Values estimated by a neural network for known or invented materials.

Calculations on Y₃Au₄Ga₂ (space group C2/m) with ML-DFT (r2SCAN) yield an interband part of Im ε(ω) at a photon energy of 0.75 eV of 46.0.